{"compound": "Sr4In7Sn3Bi5", "space_group": "R3m", "method": "ML-r²SCAN+rVV10", "bulk modulus K [GPa]": 37.5}
{"compound": "SnSi(AsO4)2", "space_group": "C2/m, monoclinic", "method": "ML-r²SCAN", "bulk modulus K [GPa]": 87}